Estimated by a model fitted to DFT

Within ML-r2SCAN+rVV10, Pm-3m YPt3(111) on P-3m1 CaI2(0001) (remark: this method failed a lab check: work of separation) is found to have an ideal work of separation (W_sep) of 0.45 J/m².
a film of Co2MnSi(211) on Pd3Sn(111) was studied in ML-r2SCAN+rVV10, where its ideal work of separation (W_sep) equals 3.37 J/m².
Within ML-r2SCAN+rVV10, a film of HoS(100) on Ti5Si3(10-10) is found to have an ideal work of separation (W_sep) of 2.31 J/m².
Within ML-r2SCAN+rVV10, a film of Pb3O4(100) on zinc-blende BN(110) is found to have an ideal work of separation (W_sep) of 1.55 J/m².
Within ML-r2SCAN+rVV10, a film of Cu2CdSnS4(001) on Bi2TeO5(100) is found to have an ideal work of separation (W_sep) of 0.41 J/m².
Within ML-r2SCAN+rVV10, a film of Li2S(111) on WSe2(0001) is found to have an ideal work of separation (W_sep) of 0.33 J/m².
a film of CdGeAs2(110) on SrMg2N2(10-11) was studied in ML-r2SCAN+rVV10, where its ideal work of separation (W_sep) equals 0.7 J/m².
Within ML-r2SCAN+rVV10, a film of YCo5(10-10) on LaPb3(100) is found to have an ideal work of separation (W_sep) of 2.7 J/m².
a film of In(001) on Rb2Se(111) was studied in ML-r2SCAN+rVV10 (remark: this method failed a lab check: work of separation), where its ideal work of separation (W_sep) equals 0.49 J/m².
Within ML-r2SCAN+rVV10, a film of CoPt(100) on NaF(100) (remark: this method failed a lab check: work of separation) is found to have an ideal work of separation (W_sep) of 0.58 J/m².
Within ML-r2SCAN+rVV10, a film of InBi(001) on Pd7Se2(10-1) is found to have an ideal work of separation (W_sep) of 1.72 J/m².
Within ML-r2SCAN+rVV10, a film of TaIr3(100) on Y2BiO2(001) is found to have an ideal work of separation (W_sep) of 3.77 J/m².
a film of Sc2Se3(001) on Ca3GeO(121) was studied in ML-r2SCAN+rVV10, where its ideal work of separation (W_sep) equals 0.96 J/m².
Within ML-r2SCAN+rVV10, a film of ZnCN2(100) on InGaN2(100) [wurtzite (11-20)] is found to have an ideal work of separation (W_sep) of 0.65 J/m².
Within ML-r2SCAN+rVV10, a film of DyH2(110) on ZrGe2(021) is found to have an ideal work of separation (W_sep) of 1.46 J/m².
a film of LuS(100) on TaN(10-11) [P-62m] was studied in ML-r2SCAN+rVV10, where its ideal work of separation (W_sep) equals 2.25 J/m².
Within ML-r2SCAN+rVV10, Pnma Cr3C2(100) on F-43m GaAs(100) (remark: this method failed a lab check: work of separation) is found to have an ideal work of separation (W_sep) of 2.91 J/m².
a film of AuZn(100) on PrMg2(100) was studied in ML-r2SCAN+rVV10, where its ideal work of separation (W_sep) equals 2.83 J/m².
the Ti2N(101)/Cu3Au(111) interface was studied in ML-r2SCAN+rVV10 (remark: this method has passed no lab check, and failed one on pairs that react), where its separation work equals 2.91 J/m².
Within ML-r2SCAN+rVV10, a film of NbSe2(0001) on Na2Te(111) (remark: this method failed a lab check: work of separation) is found to have an ideal work of separation (W_sep) of 0.37 J/m².
P-3m1 Ti2O(10-10) on Fm-3m CdO(100) was studied in ML-r2SCAN+rVV10 (remark: this method failed a lab check: work of separation), where its ideal work of separation (W_sep) equals 4.22 J/m².
a film of Pd3Sn(110) on Gd2BiO2(101) was studied in ML-r2SCAN+rVV10, where its ideal work of separation (W_sep) equals 1.9 J/m².
Within ML-r2SCAN+rVV10, a film of AuSn(0001) on Si(110) (remark: this method failed a lab check: work of separation) is found to have an ideal work of separation (W_sep) of 2.18 J/m².
a film of ScSi(010) on Zr2Si(101) was studied in ML-r2SCAN+rVV10, where its ideal work of separation (W_sep) equals 2.29 J/m².
Within ML-r2SCAN+rVV10, a film of 6H SiC(0001)B on Mg3Nb6O11(0001) is found to have an ideal work of separation (W_sep) of 2.49 J/m².
Within ML-r2SCAN+rVV10, a film of Hf(10-10) on Mn2Au(103) is found to have an ideal work of separation (W_sep) of 3.38 J/m².
a film of Na2S5(011) on BiOCl(001) was studied in ML-r2SCAN+rVV10, where its ideal work of separation (W_sep) equals 0.21 J/m².
Within ML-r2SCAN+rVV10, a film of Rh2P(110) on NbO(100) is found to have an ideal work of separation (W_sep) of 3.6 J/m².
Within ML-r2SCAN+rVV10, a film of VTc(111) on polar orthorhombic ZrO2(100) (remark: this method failed a lab check: work of separation) is found to have an ideal work of separation (W_sep) of 2.6 J/m².
a film of Nb(110) on K(100) was studied in ML-r2SCAN+rVV10, where its ideal work of separation (W_sep) equals 0.78 J/m².
a film of ZrB2(0001) on TmAu(110) was studied in ML-r2SCAN+rVV10, where its ideal work of separation (W_sep) equals 3.61 J/m².
a film of Pd13Te3(100) on Ge(100) was studied in ML-r2SCAN+rVV10 (remark: this method failed a lab check: work of separation), where its ideal work of separation (W_sep) equals 2.59 J/m².